Surrogate-model predictions

{"formula": "CuAu-type InGaAs2", "case": "nearest-neighbor V(In)–K(i) pair, ordered arrangement of the alloy atoms", "xc": "surrogate HSE06", "binding energy Eb for V(In)[2-] + K(i)[+] + e⁻ ⇌ (V(In)–K(i))[2-] (positive means attraction) [eV]": 1.08}
{"formula": "monoclinic ZrO2", "sg": "No. 14", "case": "nearest-neighbor C(Zr)–Sr(Zr) pair", "xc": "ML-estimated HSE06", "binding energy Eb for C(Zr)[+] + Sr(Zr)[0] ⇌ (C(Zr)–Sr(Zr))[+] (positive means attraction) [eV]": 1.73}
{"formula": "4H-SiC", "sg": "No. 186", "case": "nearest-neighbor B(C)–N(i) pair", "xc": "estimated HSE06", "binding energy Eb for B(C)[-] + N(i)[-] ⇌ (B(C)–N(i))[2-] (positive means attraction) [eV]": -0.34}
{"formula": "ZnO", "case": "nearest-neighbor I(O)–Si(O) pair", "xc": "surrogate HSE06", "remark": "shallow levels aren't counted", "(3+/5+) CTL above the VBM [eV]": 0}
{"formula": "MgO", "sg": "Fm-3m", "case": "F on O's site next to In on Mg's site", "xc": "ML-HSE06", "binding energy Eb for F(O)[+] + In(Mg)[0] + 2 e⁻ ⇌ (F(O)–In(Mg))[-] (positive means attraction) [eV]": 1.07}
{"formula": "GaAs", "case": "nearest-neighbor Al(Ga)–Se(As) pair", "xc": "ML-HSE06", "binding energy Eb for EF = Ev + Eg/2 (positive means attraction) [eV]": 0.03}
{"formula": "Ge", "case": "nearest-neighbor Al(Ge)–K(i) pair", "xc": "surrogate HSE06", "binding energy Eb for p-type limit, EF = Ev (positive means attraction) [eV]": 0.41}
{"formula": "rutile SnO2", "case": "nearest-neighbor Hf(Sn)–Cu(i) pair", "xc": "estimated HSE06", "remark": "shallow levels aren't counted", "(+/2+) CTL above the VBM [eV]": 1.56}
{"formula": "ZnTe", "case": "interstitial vanadium diffusion, charge state +2", "xc": "ML-r2SCAN", "migration barrier [eV]": 1.24}
{"formula": "GaN", "case": "nearest-neighbor Be(i)–Fe(i) pair", "xc": "estimated HSE06", "remark": "shallow levels aren't counted", "(+/2+) CTL above the VBM [eV]": 3.08}
{"formula": "cubic Sc2O3", "sg": "No. 206", "case": "nearest-neighbor Cd(Sc)–Y(Sc) pair", "xc": "ML-estimated HSE06", "remark": "shallow levels aren't counted", "(-/0) CTL above the VBM [eV]": 1.01}
{"formula": "CdTe", "case": "S(i) diffusion, charge state 0", "xc": "ML-HSE06", "migration barrier [eV]": 0.66}
{"formula": "tetragonal SrTiO3", "sg": "I4/mcm", "case": "Li on Ti's site next to Sn on Ti's site", "xc": "ML-predicted HSE06", "binding energy Eb for Li(Ti)[-] + Sn(Ti)[0] + h⁺ ⇌ (Li(Ti)–Sn(Ti))[0] (positive means attraction) [eV]": 0.2}
{"formula": "zircon-type ZrSiO4", "sg": "No. 141", "case": "Br(i) diffusion, charge state +1", "xc": "ML-HSE06", "migration barrier [eV]": 0.29}
{"formula": "bixbyite In2O3", "sg": "No. 206", "case": "defect pair of a nickel interstitial and a vanadium interstitial", "xc": "estimated HSE06", "remark": "shallow levels aren't counted", "(0/+) CTL above the VBM [eV]": 2.58}
{"formula": "fluorite-type NiSi2", "sg": "No. 225", "case": "V(Ni)-mediated S(Ni) diffusion", "xc": "estimated r2SCAN", "migration barrier [eV]": 2.81}
{"formula": "theta-Al2O3", "sg": "C2/m", "case": "In on Al's site next to In on Al's site", "xc": "surrogate HSE06", "binding energy Eb for In(Al)[0] + In(Al)[+] ⇌ (In(Al)–In(Al))[+] (positive means attraction) [eV]": 0.07}
{"formula": "CaF2", "sg": "No. 225", "case": "nearest-neighbor Al(Ca)–Mo(Ca) pair", "xc": "ML-estimated HSE06", "binding energy Eb for Al(Ca)[-] + Mo(Ca)[-] ⇌ (Al(Ca)–Mo(Ca))[2-] (positive means attraction) [eV]": 0.93}
{"formula": "2H-MoS2", "sg": "No. 194", "case": "nearest-neighbor Ta(Mo)–Ta(Mo) pair", "xc": "ML-estimated HSE06", "binding energy Eb for n-type limit, EF = Ec (positive means attraction) [eV]": -0.54}
{"formula": "ferroelectric orthorhombic HfO2", "case": "nearest-neighbor Lu(Hf)–Cu(i) pair", "xc": "ML-estimated HSE06", "binding energy Eb for n-type limit, EF = Ec (positive means attraction) [eV]": -0.02}
{"formula": "anatase TiO2", "sg": "No. 141", "case": "Pd(i) diffusion, charge state +3", "xc": "estimated r2SCAN", "migration barrier [eV]": 1.24}
{"formula": "GeO2", "sg": "P3121", "case": "C migration by the interstitial mechanism, α-quartz, charge 0", "xc": "ML-HSE06", "migration barrier [eV]": 2.28}
{"formula": "hexagonal BN", "case": "nearest-neighbor Na(B)–Si(B) pair", "xc": "ML-estimated HSE06", "binding energy Eb for p-type limit, EF = Ev (positive means attraction) [eV]": 1.09}
{"formula": "beta-Si3N4", "sg": "P63/m", "case": "Zn on Si's site next to Zn on Si's site", "xc": "ML-predicted HSE06", "remark": "shallow levels aren't counted", "(-/0) CTL above the VBM [eV]": 0.76}